Estimated by a model fitted to DFT

At the ML-predicted r2SCAN+rVV10 level, P63/mmc Be(0001) on Pm-3m YbHg(100) shows a work of separation of 2.6 J/m².
At the ML-predicted r2SCAN+rVV10 level, Fm-3m Rh(111) on P-6m2 ZrTe(10-11) shows a work of separation of 3.8 J/m².
At the ML-predicted r2SCAN+rVV10 level, a cubic Cu₃TaSe₄(100)/monoclinic NdS₂(100) junction shows a work of separation of 0.9 J/m².
At the ML-predicted r2SCAN+rVV10 level, Pm-3m CsAu(110) on Pm-3m CsPbBr3(110) shows a work of separation of 0.3 J/m².
At the ML-predicted r2SCAN+rVV10 level, Pnma Sr2Ge(001) on R-3m NaYS2(10-14) shows a work of separation of 0.8 J/m².
According to ML-predicted r2SCAN+rVV10, Fm-3m TbTe(100) on Cmcm FeAl6(100) has a work of separation of 1.1 J/m².
At the ML-predicted r2SCAN+rVV10 level, a cubic TiIr₃(100)/cubic ZrRh₃(100) junction shows a work of separation of 6.6 J/m².
According to ML-predicted r2SCAN+rVV10, P4/mcc TaTe4(100) on P-421m BaS3(001) (remark: this method failed a lab check: work of separation) has a work of separation of 0.3 J/m².